{"compound": "titanium carbide (100)/Bi2Te2S (0001) junction", "method": "ML-r2SCAN+rVV10", "remark": "this method failed a lab check", "work of separation [J/m²]": 0.41}
{"compound": "ZnHf3N", "space_group": "Cm", "system": "(112) facet", "method": "ML-DFT-r2SCAN", "work function [eV]": 3.93}